Surrogate-model predictions

monoclinic HfO$_{2}$ in P2$_{1}$/c, No. 14, $\mathrm{V_{O}}$–$\mathrm{Cr_{i}}$ complex by ML-predicted HSE06 -> E$_{bind}$ for $\mathrm{V_{O}}$[2+] + $\mathrm{Cr_{i}}$[4+] → ($\mathrm{V_{O}}$–$\mathrm{Cr_{i}}$)[6+] (isolated defects minus complex) -1.37 eV